Output of a DFT surrogate:

When NiPd2Mn (space group P4/mmm) is calculated with ML-DFT (r2SCAN), the B_0 is 166 GPa.
We ran an ML model of the study of adsorption in HSE06+D4 (starting from r2SCAN's structures) on the SnTl3Te4(110) surface (space group Pm-3m) and found that its NH3 adsorption energy (HSE06+D4) is -0.5 eV.
We ran ML-r2SCAN+rVV10 with HSE06 band edges on Fe on Sb's site in Ag3SbTe2S2 (space group C2) (remark: further charges may be stable) and found that its transition level ε(+/0) measured from the VBM is 0.2 eV.
We ran ML-PBEsol+U on TaKB2O6 (space group Pmn2_1) and found that its optical permittivity ε_opt is 3.2.
We ran ML-r2SCAN with HSE06's shift on amorphous Sn67In26Ti7 oxide (remark: a learned potential made the glass; this method failed a lab check) and found that its estimated Tauc optical gap is 2.5 eV.
We ran ML-DFT (r2SCAN) on TcV2F (space group I-4m2) and found that its intrinsic resistivity at 300 K is 37 μΩ-cm.
When Ni2ScAsO6 (space group Imm2) is calculated with ML-r2SCAN+U, the estimated VBM–CBM gap is 2.6 eV.
We ran ML-DFT (r2SCAN) on V_Ca× in AlLa2Ca2 (space group C2/c) (Ca-rich limit) and found that its ΔE_f is 1.2 eV.
We ran ML-r2SCAN+rVV10 on the (100) surface of NaGaTe2 (space group Cmc21) (from the bulk band edges) and found that its ionization potential is 5.2 eV.
When SrSn(PO4)2 (space group P-3) is calculated with ML-DFT (r2SCAN), the hole effective mass is 2.9 mₑ.
We ran ML-DFT (r2SCAN) on ZrPr3Sr3ClO9 (space group P3) and found that its κ_L (avg., isotopically pure, 300 K, r2SCAN-BTE) is 2.1 W m-1 K-1.
We ran ML-DFT (r2SCAN) on a film of ScGa2 on Ge(111) and found that its interfacial energy is 0.4 J m-2.
When AlGaInSb3 (space group Imm2) is calculated with ML-r2SCAN and r2SCAN+rVV10, the optical permittivity ε_opt is 13.
When BiGeWO6 (space group P4_2nm) is calculated with ML-r2SCAN+U and HSE06, the static ε_r is 37.
We ran ML-r2SCAN+U on the (010) surface of HfVO4 (space group C2/m) (from the bulk band edges) and found that its ionization potential is 5.7 eV.
We ran ML-DFT (r2SCAN) on V_O× in PdSc3O6 (space group R-3) (O-rich limit) and found that its ΔE_f is 3.2 eV.
We ran ML-DFT (r2SCAN) on largely disordered Ni3Zn on amorphous Al2O3 (remark: a learned potential made the glass) and found that its unrelaxed work of separation is 1.4 J m-2.
When the AlxGa1−xSb (x = 0.9375)/In0.75Al0.1875Ga0.0625As heterojunction, coherently strained to (001)-oriented InAs is calculated with ML-HSE06 with spin–orbit coupling (remark: this method failed a lab check), the valence-band edge of Al0.9375Ga0.0625Sb above that of In0.75Al0.1875Ga0.0625As is 0.3 eV.
When (La,Nb)O_x-inserted amorphous SiO2/HfO2 (inserted cations: 50% La, 50% Nb) is calculated with ML-DFT (r2SCAN) (remark: a learned potential made the glass; this method failed a lab check; the HfO2 is largely crystalline), the ΔV_th is -0.37 V.
When AlCr6V5 (space group F-43m) is calculated with ML-DFT (r2SCAN), the B_0 is 127 GPa.
We ran ML-DFT (r2SCAN) on a film of Au2Ga on GaAs(110) and found that its interfacial energy is 0.6 J m-2.
When RuScY2 (space group Imm2) is calculated with ML-DFT (r2SCAN), the B_0 is 65 GPa.
When Ni_Ga in GaAgTeSe (space group Cc) is calculated with ML-r2SCAN+rVV10 with HSE06 band edges (remark: further charges may be stable), the transition level ε(0/-) measured from the VBM is 0.4 eV.
We ran ML-r2SCAN+U on NiYLaO4 (space group Pm) and found that its effective mass of electrons is 1.7 mₑ.
We ran ML-DFT (r2SCAN) on a-SiO2 covered by HfBa (remark: a learned potential made the glass) and found that its unrelaxed work of separation is 2.6 J m-2.
We ran ML-DFT (r2SCAN) on v_S× in V5S8 (space group C2/m) (S-rich limit) and found that its ΔE_f is 2.3 eV.
When SnY6Ge (space group P4/mmm) is calculated with ML-hybrid DFT (HSE06), the estimated VBM–CBM gap is 0.0 eV.
When Pbam Pb3O4(110) on Fm-3m SrF2(111) is calculated with ML-r2SCAN+rVV10 with HSE06 band edges, the valence-band edge of Pb3O4 above that of SrF2 is 3.9 eV.
We ran ML-r2SCAN+U and HSE06 on Tl3MnSr3Na4Cs2F24 (space group I4/mmm) and found that its optical permittivity ε_opt is 2.3.
We ran ML-DFT (r2SCAN) on Zn4Au3MgCa2 (space group P-4m2) and found that its elastic shear modulus is 15 GPa.
When NiCu7Fe48Ga7Zn (space group P-31m) is calculated with ML-r2SCAN+rVV10, the elastic shear modulus is 58 GPa.
When LaPd3As2 (space group Cmmm) is calculated with ML-DFT (r2SCAN), the B_0 is 122 GPa.